ML estimates for known or invented materials.

We ran ML-r2SCAN meta-GGA on Hf6MnPd5 in #71 and found that its heat of formation is -0.5 eV per atom.
We ran ML-r2SCAN meta-GGA on CuScCdS3 in P-42m and found that its r2SCAN electronic dielectric constant is 6.5.
We ran ML-r2SCAN+rVV10 with HSE06 band edges on the SnO2(110)/cubic CdSe(110) heterojunction and found that its VBO (SnO2 − CdSe) is -2.1 eV.
When the (100) surface of ScO(OH) in #62 is calculated with ML-r2SCAN meta-GGA, the E_vac − E_VBM is 6.6 eV.
When Al0.9375Ga0.0625As0.3125P0.6875/In0.375Al0.3125Ga0.3125As on InP(001) is calculated with ML-HSE06 with spin–orbit coupling (remark: this method failed a lab check), the CBO (In0.375Al0.3125Ga0.3125As − Al0.9375Ga0.0625As0.3125P0.6875) is 0.0 eV.
When silicon magnesium oxynitride glass (Mg/(Si+Mg) = 0.06, N/(N+O) = 0.16) is calculated with an ML model of a learned potential, the density is 2.4 g/cm3.
We ran ML-r2SCAN meta-GGA on a VTc gate electrode on HfO2, with 2 interfacial O atoms per nm² (remark: a learned potential made the glass; this method failed a lab check) and found that its metal gate effective work function is 4.1 eV.
We ran ML-r2SCAN+rVV10 on amorphous Y52Bi26Al22 oxide (remark: a learned potential made the glass) and found that its energy of formation from the elements is -3.1 eV per atom.